Surrogate-model predictions

At the ML-predicted HSE06 hybrid DFT level, the Cl_O–Be_Si pair in hafnon (hafnium orthosilicate) shows a complex binding energy (energy released on pairing) for (Be_Si-Cl_O)[3+] from Be_Si[2+] + Cl_O[1+] of 1.95 eV.

At the ML-HSE06 hybrid DFT level, the Ni_i–N_i pair in monoclinic hafnium dioxide [P21/c] (remark: shallow levels aren't counted) shows a trap level Et − Ev (1−/2−) of 3.62 eV.